ML estimates for real and hypothetical materials.

compound & theory & remark & effective work function [eV] \\
\hline
Cu3Zr on amorphous HfO2 & ML-r²SCAN & a learned potential made the glass; this method failed a lab check & 3.7 \\
crystalline Ti$_{3}$W gate on amorphous ZrO$_{2}$, with 2 interfacial O atoms per nm² & ML-r²SCAN & a learned potential made the glass; this method failed a lab check & 3.6 \\
Ru3Pd on amorphous ZrO2 & ML-r²SCAN & a learned potential made the glass; this method failed a lab check & 4.5 \\
crystalline Ni$_{3}$Hf gate on amorphous HfO$_{2}$ & ML-r²SCAN & a learned potential made the glass; this method failed a lab check & 3.9 \\
Fe$_{3}$Ti gate on amorphous SiO$_{2}$ & ML-r²SCAN & a learned potential made the glass; this method failed a lab check & 4.0 \\
NbCu gate on amorphous HfO$_{2}$ & ML-r²SCAN & a learned potential made the glass; this method failed a lab check & 3.9 \\
crystalline Hf3AlC4 on amorphous ZrO2 & ML-r²SCAN & a learned potential made the glass; this method failed a lab check & 3.7 \\
AuTc on amorphous Al2O3 with 2 O/nm² between them & ML-r²SCAN & a learned potential made the glass; this method failed a lab check & 5.1 \\
Ni$_{3}$Ti gate on amorphous HfSiO$_{4}$ & ML-r²SCAN & a learned potential made the glass; this method failed a lab check & 4.3 \\
largely disordered AgAl gate on amorphous HfO$_{2}$ & ML-r²SCAN & a learned potential made the glass; this method failed a lab check & 3.5 \\
Ti$_{3}$Si gate on amorphous ZrO$_{2}$, with 2 interfacial O atoms per nm² & ML-r²SCAN & a learned potential made the glass; this method failed a lab check & 3.7 \\
Hf$_{3}$Ga gate on amorphous Al$_{2}$O$_{3}$ & ML-r²SCAN & a learned potential made the glass; this method failed a lab check & 3.7 \\
RhSc gate on amorphous Al$_{2}$O$_{3}$ & ML-r²SCAN & a learned potential made the glass; this method failed a lab check & 3.7 \\
crystalline HfTaN$_{2}$ gate on amorphous HfSiO$_{4}$, with 2 interfacial O atoms per nm² & ML-r²SCAN & a learned potential made the glass; this method failed a lab check & 5.0 \\
crystalline MoNbN$_{2}$ gate on amorphous ZrO$_{2}$, with 4.5 interfacial O atoms per nm² & ML-r²SCAN & a learned potential made the glass; this method failed a lab check & 4.8 \\
Cd3W on amorphous SiO2 & ML-r²SCAN & a learned potential made the glass; this method failed a lab check & 3.8 \\
Y$_{3}$Co gate on amorphous HfO$_{2}$, with 7 interfacial O atoms per nm² & ML-r²SCAN & a learned potential made the glass; this method failed a lab check & 3.3 \\
largely disordered TaLa on amorphous Al2O3 & ML-r²SCAN & a learned potential made the glass; this method failed a lab check & 3.3 \\
crystalline Au$_{3}$AlN$_{4}$ gate on amorphous Al$_{2}$O$_{3}$ & ML-r²SCAN & a learned potential made the glass; this method failed a lab check & 4.5 \\
crystalline ZrScC2 on amorphous Al2O3 & ML-r²SCAN & a learned potential made the glass; this method failed a lab check & 3.6 \\
Au3Mg on amorphous HfSiO4 & ML-r²SCAN & a learned potential made the glass; this method failed a lab check & 4.2 \\
crystalline Hf3TaN4 on amorphous HfO2 & ML-r²SCAN & a learned potential made the glass; this method failed a lab check & 4.4 \\
largely disordered AuSr gate on amorphous Al$_{2}$O$_{3}$ & ML-r²SCAN & a learned potential made the glass; this method failed a lab check & 3.2 \\
Ta$_{3}$Si gate on amorphous Al$_{2}$O$_{3}$ & ML-r²SCAN & a learned potential made the glass; this method failed a lab check & 3.9 \\